Machine-learning estimates, not calculations

{"formula": "4H-SiC", "case": "complex of Ga at a Si site and substitutional In on the C sublattice", "xc": "ML-estimated HSE06", "remark": "shallow levels aren't counted", "transition level above valence band (+1/0) [eV]": 0.98}
{"formula": "HfZrO4", "sg": "Pc", "case": "complex of selenium in place of one oxygen atom and interstitial oxygen, an ordered alloy", "xc": "ML-HSE06", "remark": "shallow levels aren't counted", "+2/0 charge-state transition energy above the VBM [eV]": 2.15}